# Values estimated by a neural network

compound; theory; remark; elastic modulus (E) [GPa]
amorphous 53.8SiO2–36.3CaO–9.9Y2O3 (mol%); ML-r2SCAN+rVV10; a learned potential made the glass; 79
amorphous 57.6ZnO–24.7SnO2–8.8In2O3–8.8Al2O3 (mol%); ML-r2SCAN+rVV10; a learned potential made the glass; 111
amorphous 86.6SiO2–10.3MgO–3.1La2O3 (mol%); ML-r2SCAN+rVV10; a learned potential made the glass; 69
a-C67Si33 (ρ = 3.219 g/cm³); ML-r2SCAN+rVV10; a learned potential made the glass; 382
amorphous 87ZrO2-8GeO2-5TeO2 (mol%); ML-r2SCAN+rVV10; a learned potential made the glass; 128
a-As12Si75Te13; ML-r2SCAN+rVV10; a learned potential made the glass; 67
a-Sb3Te43Se54; ML-r2SCAN+rVV10; a learned potential made the glass; 16.3
amorphous Sb61Ta9S30; ML-r2SCAN+rVV10; a learned potential made the glass; 31.3
amorphous 70SiO2–30SnO2 (mol%); ML-r2SCAN+rVV10; a learned potential made the glass; 69
a-Ge26Sb25Se49; ML-r2SCAN+rVV10; a learned potential made the glass; 24.6
amorphous Zr54B24Si22 oxide; ML-r2SCAN+rVV10; a learned potential made the glass; 95
amorphous As40Sb12P11Te37; ML-r2SCAN+rVV10; a learned potential made the glass; 23.3
amorphous 84.2HfO2–5.3In2O3–10.5MgO (mol%); ML-r2SCAN+rVV10; a learned potential made the glass; 145
a-B46Si37N17 (ρ = 2.458 g/cm³); ML-r2SCAN+rVV10; a learned potential made the glass; 181
a-Mo52Al16H25O7 (ρ = 2.405 g/cm³); ML-r2SCAN+rVV10; a learned potential made the glass; 187
amorphous Sb9Ge6Te85; ML-r2SCAN+rVV10; a learned potential made the glass; 19.9
amorphous Si79B21 oxynitride with 7% N; ML-r2SCAN+rVV10; a learned potential made the glass; 63
a-Si0.53Al0.2B0.15La0.12O0.883N0.588; ML-r2SCAN+rVV10; a learned potential made the glass; 118
amorphous Al41Ba37Hf22 oxynitride with 75% N; ML-r2SCAN+rVV10; a learned potential made the glass; 81
amorphous Co83P10Si7; ML-r2SCAN; "a learned potential made the glass; the modulus is about 15% above a fully relaxed glass's"; 162
a-Si0.44Ta0.44Ba0.12O1.553N0.364; ML-r2SCAN+rVV10; a learned potential made the glass; 85
a-Ge48As11P9Ag32; ML-r2SCAN+rVV10; a learned potential made the glass; 59
amorphous Sn7In93; ML-r2SCAN+rVV10; a learned potential made the glass; 38.8
amorphous 75ZrO2–20.8SiO2–4.2Nb2O5 (mol%); ML-r2SCAN+rVV10; a learned potential made the glass; 117
amorphous Al43Hf39Zr18 oxide; ML-r2SCAN+rVV10; a learned potential made the glass; 150
amorphous 48.3ZnO–39.3SiO2–12.4Ga2O3 (mol%); ML-r2SCAN+rVV10; a learned potential made the glass; 81
a-Hf0.74La0.26O0.748N0.748; ML-r2SCAN+rVV10; a learned potential made the glass; 128
amorphous Zr55Ti22Mg23; ML-r2SCAN; "a learned potential made the glass; the modulus is about 15% above a fully relaxed glass's"; 65
amorphous 50.9La2O3–27.7B2O3–21.4ZrO2 (mol%); ML-r2SCAN+rVV10; a learned potential made the glass; 81
Ta74Si22Al4 metallic glass; ML-r2SCAN; "a learned potential made the glass; the modulus is about 15% above a fully relaxed glass's"; 185
a-Al0.61La0.21Hf0.12Y0.06O1.077N0.322; ML-r2SCAN+rVV10; a learned potential made the glass; 126
Fe79B14Y7 metallic glass; ML-r2SCAN; "a learned potential made the glass; the modulus is about 15% above a fully relaxed glass's"; 132